crystal & symmetry & theory & result \\
\hline
Zn$_{7}$InGa$_{7}$Sn & Amm2 & ML-r²SCAN & lowest-energy plasmon 12.9 eV \\
C$_{3}$H$_{9}$Cl$_{2}$Bi$_{5}$ & P$\bar{1}$ & ML-r2SCAN+rVV10 shifted to the HSE06 gap & photon energy at which the direct absorption coefficient reaches 10 μm⁻¹ 2.48 eV \\
LaMg$_{3}$Ir$_{2}$(80$\bar{1}$) slab & C2/m & ML-r²SCAN & average surface stress (f$_{xx}$ + f$_{yy}$)/2 (positive in tension) 1.00 N/m \\
Sc2TiAu3 & Immm & ML-r2SCAN+rVV10 & E-modulus 105 GPa \\